Rough figures, taken from calculations and perturbed at random.

Approximate r2SCAN+rVV10 reversible work per unit area to separate the interface into two free surfaces for Ni(111) on Zr-ended CaZrO3(010) (orthorhombic perovskite structure) (remark: this method failed a lab check: a work of adhesion's change between two substrates): about 1.5 J m⁻².
With exchange and correlation described by approximate HSE06 + spin-orbit coupling, the band offset CBM(GaAs₀.₆₂₅Sb₀.₃₇₅) − CBM(In₀.₅Al₀.₅As) for the InₓAl₁₋ₓAs (x = 0.5)/GaAs₁₋ₓSbₓ (x = 0.375) heterojunction grown on GaP₀.₄₃₇₅Sb₀.₅₆₂₅(110) is about -0.01 eV.
For v_Te in CdTe, the metastable (1+/0) charge transition level above the VBM expected from approximate r²SCAN is about -0.45 eV.
The value we adopt for the approximate r2SCAN+rVV10 with HSE06 band edges p-type SBH of 4H SiC(0001)A with a NdTe(100) overlayer (remark: this method failed a lab check: a barrier's change between two metals on one substrate; 4f levels left out) is 1.27 eV.
Using approximate r²SCAN, we find that the grain boundary segregation free energy for the Au host with Hg solute at T = 650 K is -0.34 eV.
Method: approximate r2SCAN+rVV10 with HSE06 band edges; property: band offset CBM(ZnSnSb₂) − CBM(BaTiO₃); structure: I-42d ZnSnSb2(110) on P4mm BaTiO3(210); value: 0.65 eV.
At the approximate r²SCAN level, the change in the band offsets of In₀.₅Al₀.₅As relative to InP for the Sb-on-As or Sb-on-P substitutional defect at the interface of In₀.₅Al₀.₅As on (001) InP (1.43×10¹⁴ per cm²) is 0.0 eV.
Within approximate r2SCAN+rVV10 with HSE06 band edges, the band offset VBM(ScTaO₄) − VBM(K₂PaF₇) for ScTaO₄(111̄)/K₂PaF₇(001) comes to 2.2 eV.
For the energy of the interstitial configuration in the interior of silicon, measured from the primary interface site for Na in an interfacial interstitial site of the Ge-on-Si(110) heterostructure (1.59×10¹⁴ per cm²), the approximate HSE value is 0.37 eV.
The entry for migration of the Ni_Mo–v_Mo pair in Mo records the approximate r²SCAN E_f^vac as about 2.87 eV.
Result for B on Si's site next to P on Si's site in Si2N2O (Cmc21) (remark: some electrons of B_Si–P_Si(-4) may be the host's own; B_Si–P_Si(-4) may not be converged; the host may rearrange around B_Si–P_Si(-4); some electrons of P_Si(-3) may be the host's own), approximate HSE level, binding energy Eb (Fermi level at the conduction band minimum, positive means attraction): about -1.51 eV.
Using approximate PBE0, we find that the (2+/1+) charge transition level above the VBM for the v_O–F_O complex in ordered Hf₀.₅Zr₀.₅O₂ (Pc, an ordered alloy) is 4.2 eV.
Estimated interface segregation energy with respect to a bulk-like site in Si₀.₅Ge₀.₅ for Si₀.₅Ge₀.₅ on Ge(001) with a substitutional Zn impurity (Ge or Si site) at the interface (0.78×10¹⁴ per cm²) (remark: the alloy is an ordered stand-in) (approximate r²SCAN): about -0.29 eV.
